At the ML-r²SCAN with spin–orbit coupling level, triclinic FrTaTl3Se2S4 (P-1) shows a SOC-induced spin-splitting parameter α (conduction band) of 0.000 eV Å.

According to ML-r²SCAN with spin–orbit coupling, monoclinic Ba7LaMo3N11 (P21/c) has a SOC-induced spin-splitting parameter α (conduction band) of 0.000 eV Å.

At the ML-r²SCAN with spin–orbit coupling level, monoclinic C10H8O4N6 (P2/m) shows a SOC-induced spin-splitting parameter α (conduction band) of 0.000 eV Å.

According to ML-r²SCAN with spin–orbit coupling, trigonal CsNaBeH4 (P3) has a SOC-induced spin-splitting parameter α (conduction band) of 0.099 eV Å.

At the ML-r²SCAN with spin–orbit coupling level, orthorhombic BaCu3SbO5 (Immm) shows a SOC-induced spin-splitting parameter α (conduction band) of 0.000 eV Å.

At the ML-r²SCAN with spin–orbit coupling level, tetragonal Sr3Sc2O5I2 (I4/mmm) shows a SOC-induced spin-splitting parameter α (conduction band) of 0.000 eV Å.

According to ML-r²SCAN with spin–orbit coupling, Ti3NbH7O7 (Pnma) has a SOC-induced spin-splitting parameter α (conduction band) of 0.000 eV Å.

At the ML-r²SCAN with spin–orbit coupling level, Rb2Li2CrO6 (P-31m) shows a SOC-induced spin-splitting parameter α (conduction band) of 0.000 eV Å.